Estimates for ideal, clean interfaces

| Compound | Method | Interfacial work of separation [J m⁻²] |
|---|---|---|
| Nb3Te(110) (Pm-3n)/MgB2(10-11) (P6/mmm) stack | ML-r²SCAN+rVV10 | 4.1 |
| BaSnO3(100) (Pm-3m)/GeO2(100) (P4_2/mnm) stack | ML-r²SCAN+rVV10 | 1.1 |